formula & space group & functional & ideal solar cell efficiency η (thickness L = 0.5 μm, direct absorption) [%] \\
\hline
Rb2Ba2FeNb3O12 & R3m & ML-r2SCAN+U shifted to the HSE06 gap & 1.1 \\
calcium titanium tantalum oxide (Ca3TiTa4O15) & Pc & ML-r2SCAN shifted to the HSE06 gap & 0.1 \\
K2Li2CeTe4 & C2/m & ML-r2SCAN+rVV10 shifted to the HSE06 gap & 24.7 \\
KLa2US6 & P21/c & ML-r2SCAN shifted to the HSE06 gap & 3.7 \\
C12Cl9FOS2 & P21 & ML-r2SCAN+rVV10 shifted to the HSE06 gap & 1.2 \\
strontium yttrium fluoride (Sr2YF7) & P6_3/mmc & ML-r2SCAN shifted to the HSE06 gap & 0.0 \\
potassium lead chromium chloride (KPbCrCl6) & R3m & ML-r2SCAN shifted to the HSE06 gap + spin-orbit coupling & 1.2 \\
magnesium pyrosulfate & P-1 & ML-r2SCAN shifted to the HSE06 gap & 0.0 \\
lithium cadmium chloride (Li4CdCl6) & R-3c & ML-r2SCAN+rVV10 shifted to the HSE06 gap & 0.0 \\
yttrium zinc phosphide (YZn3P3) & P6_3/mmc & ML-r2SCAN shifted to the HSE06 gap & 5.6 \\
LaTeBr & P2_1/c & ML-r2SCAN+rVV10 shifted to the HSE06 gap & 11.2 \\
BaB2C2S6 & C222_1 & ML-r2SCAN+rVV10 shifted to the HSE06 gap & 0.9 \\